{"compound": "β-Al1.25In0.5Ga0.25O3/β-Al0.5In0.5GaO3 heterojunction on β-Al1.5In0.5O3(001)", "method": "an ML model of a dielectric-dependent hybrid+SOC", "remark": "this method failed a lab check", "VBM of the first layer relative to the second layer [eV]": -0.37}
{"compound": "KTaO3/SrZrO3 heterojunction on LaScO3(001)", "method": "an ML model of a dielectric-dependent hybrid+SOC", "remark": "this method failed a lab check", "VBM of the first layer relative to the second layer [eV]": 0.43}
{"compound": "β-Al1.25In0.5Ga0.25O3/β-Al1.5Ga0.5O3 on β-Al0.5Ga1.5O3(010)", "method": "an ML model of a dielectric-dependent hybrid+SOC", "remark": "this method failed a lab check", "VBM of the first layer relative to the second layer [eV]": 0.02}
{"compound": "Ba0.5Pb0.5Zr0.25Ti0.75O3/CaHf0.25Sn0.75O3 heterojunction on PbSn0.5Ti0.5O3(001)", "method": "an ML model of a dielectric-dependent hybrid+SOC", "remark": "this method failed a lab check", "VBM of the first layer relative to the second layer [eV]": 1.38}
{"compound": "LaScO3/BaTiO3 heterojunction on KTa0.25Nb0.75O3(001)", "method": "an ML model of a dielectric-dependent hybrid+SOC", "remark": "this method failed a lab check", "VBM of the first layer relative to the second layer [eV]": -0.26}
{"compound": "Sr0.5Ca0.5SnO3/SrZr0.75Hf0.25O3 heterojunction on KTaO3(001)", "method": "an ML model of a dielectric-dependent hybrid+SOC", "remark": "this method failed a lab check", "VBM of the first layer relative to the second layer [eV]": -0.26}
{"compound": "β-Al0.75In0.25GaO3/β-Al0.5In0.5GaO3 heterojunction on β-Ga2O3(001)", "method": "an ML model of a dielectric-dependent hybrid+SOC", "remark": "this method failed a lab check", "VBM of the first layer relative to the second layer [eV]": -0.26}
{"compound": "β-In0.25Ga1.75O3/β-AlIn0.25Ga0.75O3 on β-Ga2O3(−201)", "method": "an ML model of a dielectric-dependent hybrid+SOC", "remark": "this method failed a lab check", "VBM of the first layer relative to the second layer [eV]": 0.20}
{"compound": "PbSn0.5Ti0.5O3/AgTaO3 on SrZr0.25Sn0.75O3(001)", "method": "an ML model of a dielectric-dependent hybrid+SOC", "remark": "this method failed a lab check", "VBM of the first layer relative to the second layer [eV]": 0.16}
{"compound": "KTa0.5Nb0.5O3/Ba0.5Sr0.5HfO3 heterojunction on SrZrO3(001)", "method": "an ML model of a dielectric-dependent hybrid+SOC", "remark": "this method failed a lab check", "VBM of the first layer relative to the second layer [eV]": 0.59}
{"compound": "β-Ga2O3/β-Al1.5In0.5O3 on β-In0.25Ga1.75O3(010)", "method": "an ML model of a dielectric-dependent hybrid+SOC", "remark": "this method failed a lab check", "VBM of the first layer relative to the second layer [eV]": 0.26}
{"compound": "SrZr0.75Sn0.25O3/Ba0.5Ca0.5Zr0.25Hf0.75O3 heterojunction on BaZrO3(001)", "method": "an ML model of a dielectric-dependent hybrid+SOC", "remark": "this method failed a lab check", "VBM of the first layer relative to the second layer [eV]": -0.03}